Estimates, from a fitted model

For each compound: ML-estimated energy gap [electronvolts]; ML-estimated Young's modulus [GPa]; ML-estimated Debye temperature [K]; ML-estimated atomic volume [Å³]
SrCuBiSe3 = 0.98 55 199 25.6
tetragonal Cu1.59Ag0.41ZnSnS4 (space group No. 82) = 1.47 73 291 20.5
Cu0.5GeLi0.175Pb1.575S4 = 1.57 48 212 23.3
Ca2ZnAs2 = 1.49 80 326 23.9
Rb2Ga4Sn3As2O18 = 4.06 120 400 14.07
Li2.97Na0.03As = 1.84 72 471 16.11
Zr6H2O13 = 5.08 210 541 11.18
ScTlSnS4 = 1.63 52 225 24.3
TbCeS3 = 1.30 90 286 23.1
InGaCu2S4 = 1.90 80 308 20.0
Sb0.36Bi0.64SeI = 1.37 28 131 31.9
Tl4ZnSe3 = 0.99 28 123 28.0
Na0.03Li0.97Eu4C3I3N6 = 2.27 54 220 20.3
BaCu2Ge0.95Si0.05S4 = 2.56 76 306 21.6
Al2Cd2S5 = 3.36 59 271 21.4
Dy2.97Y0.03AlS6 = 2.89 90 296 22.3